These calculated values have been blurred a little, so none is exact.

With the approximate hybrid DFT (HSE06) functional, the binding energy E_b for neutral pair from neutral constituents (> 0 is attractive) for the oxygen–carbon complex (O_i–C_Al) in corundum (Al2O3) works out to about 2.92 eV.
We report the approximate hybrid DFT (HSE06) binding energy E_b for neutral pair from neutral constituents (> 0 is attractive) for the indium–indium complex (In_Sn–In_Sn) in α-SnO as 0.24 eV.
Question: For the nitrogen–germanium complex (N_C–Ge_C) in cubic diamond (C), what is the binding energy E_b for neutral pair from neutral constituents (> 0 is attractive) in approximate hybrid DFT (HSE06)? Answer: 0.9 eV.
In approximate hybrid DFT (HSE06), the binding energy E_b for neutral pair from neutral constituents (> 0 is attractive) associated with the vacancy–nitrogen complex (Va_Te–N_Te) in ZnTe (remark: N_Te–v_Te can rearrange into a lower defect; v_Te can rearrange into a lower defect) is about 1.0 eV.
The approximate hybrid DFT (HSE06) number for the binding energy E_b for neutral pair from neutral constituents (> 0 is attractive) of the silicon–calcium complex (Si_Al–Ca_Al) in AlN is about 5.12 eV.
The approximate hybrid DFT (HSE06) result for the binding energy E_b for neutral pair from neutral constituents (> 0 is attractive) of the indium–cadmium complex (In_Ga–Cd_Ga) in GaN is -0.16 eV.
The binding energy E_b for neutral pair from neutral constituents (> 0 is attractive) that approximate hybrid DFT (HSE06) assigns to the carbon–carbon complex (C_B–C_B) in cubic BN is 1.41 eV.
